compound, theory, interface energy [J m⁻²]
"Lu5Si3 contact on Si(111), with La segregation", ML-DFT (r2SCAN), 0.4
Bi contact on BP(110), ML-DFT (r2SCAN), 1.6
NiAs contact on SiGe(110), ML-DFT (r2SCAN), 0.7
TaB2 contact on Si(001), ML-DFT (r2SCAN), 1.4
Ru2Si contact on AlN(000-1), ML-DFT (r2SCAN), 2.3
CuTe on ZnTe(001), ML-DFT (r2SCAN), 0.5
ZrN contact on InGaP2(110), ML-DFT (r2SCAN), 1.5
ScIr2 contact on InGaP2(110), ML-DFT (r2SCAN), 0.1
Y5Si3 contact on SiGe(001), ML-DFT (r2SCAN), 0.1
PdGa contact on AlN(10-10), ML-DFT (r2SCAN), 2.1
BaSi contact on InAlP2(001), ML-DFT (r2SCAN), -0.6
AuAl2 contact on InAs(001), ML-DFT (r2SCAN), 0.8
TiSb contact on AlP(110), ML-DFT (r2SCAN), 0.8
HfRh3 contact on ZnO(0001), ML-DFT (r2SCAN), -0.8
YGe on N-terminated diamond(110), ML-DFT (r2SCAN), 4.5
CaGe2 contact on GaSb(001), ML-DFT (r2SCAN), -0.2